Surrogate-model predictions

Q: What does estimated HSE06 give for the C–Br complex (C_O–Br_O) in m-HfO2 (remark: shallow levels aren't counted)?
A: The charge-state transition level (+5/+3) referenced to the VBM is 2.49 eV.